Estimated by a model fitted to DFT

Task: estimate the surrogate DFT-HSE06 result for a silicon atom occupying a gallium lattice site neighboring the vanadium interstitial in GaN.
Answer: binding energy of the complex for Si_Ga (q = +1) + vanadium_i (q = +3) → (Si_Ga–vanadium_i) (q = +4) (positive = bound) -1.39 eV

Task: estimate the estimated HSE06 result for Zn on Si's site next to Zn on Si's site in ZrSiO4 [I41/amd].
Answer: binding energy for Zn_Si(0) + Zn_Si(+1) → Zn_Si–Zn_Si(+1) 0.93 eV

Task: estimate the estimated HSE06 result for Zr substituting for In directly beside P at a site normally held by O in bixbyite In2O3 (remark: shallow levels aren't counted).
Answer: transition level above valence band (+2/0) 1.76 eV

Q: What does ML-estimated HSE06 give for Mn on Hf's site next to interstitial O in HfZrO4 [Pc] (an ordered alloy)?
A: The binding energy associated with Mn_Hf(-3) + O_i(-2) → Mn_Hf–O_i(-5) is -0.2 eV.

Q: What does ML-estimated r2SCAN give for diffusing Ga interstitials in the 0 charge state in germanium?
A: The long-range migration barrier is 0.86 eV.

Task: estimate the ML-HSE06 result for Co at an interstitial site in the first coordination shell of a vacancy left by a missing Hf atom in HfO2 [Pca21] (remark: shallow levels aren't counted).
Answer: ε(+1/-1) − E_V 1.42 eV

Task: estimate the ML-HSE06 result for the Cu interstitial and Be at an interstitial site on neighbouring sites in β-Ga2O3 [C2/m].
Answer: binding energy for E_F pinned at the host's own trapped hole's level -1.1 eV

Q: What does surrogate HSE06 give for the Sc_Al-Sn_Al complex in wurtzite AlN?
A: The binding energy (positive if they attract) (Sc_Al(0) + Sn_Al(-1) → Sc_Al–Sn_Al(-1)) is 0.31 eV.

Task: estimate the ML-predicted HSE06 result for a complex of substitutional B on the Al site and the V_O defect at nearest-neighbour separation in α-Al2O3.
Answer: reaction energy gain for B_Al(0) + v_O(+2) → B_Al–v_O(+2) 1.42 eV

Q: What does estimated HSE06 give for Mg on B's site next to Ni on B's site in cubic BN?
A: The Fermi-level-dependent binding energy at mid-gap is -0.56 eV.

Task: estimate the ML-estimated HSE06 result for Ga on C's site next to a vacancy of C in 4H-SiC [P63mc].
Answer: binding energy (positive if they attract) (Ga_C(-1) + v_C(+1) → Ga_C–v_C(0)) 1.82 eV

Q: What does ML-estimated r2SCAN give for Ti_i in the +4 charge state in tetragonal ZrO2?
A: The kinetic barrier to long-range diffusion is 2.39 eV.